Surrogate-model predictions

Task: estimate the ML-estimated HSE06 result for O on Si's site next to Sc on Si's site in 4H-SiC in P63mc (remark: shallow levels aren't counted).
Answer: (0/+) charge transition level above the VBM 1.04 eV

Q: What does surrogate HSE06 give for a defect pair of Sc on the Hf site and Lu on the Hf site in polar orthorhombic hafnia in Pca21 (remark: shallow levels aren't counted)?
A: The (0/+) charge transition level above the VBM is 0.53 eV.

Q: What does ML-predicted HSE06 give for Cl on N's site next to Sn on B's site in h-BN in P63/mmc (remark: shallow levels aren't counted)?
A: The (+/3+) charge transition level above the VBM is 0.79 eV.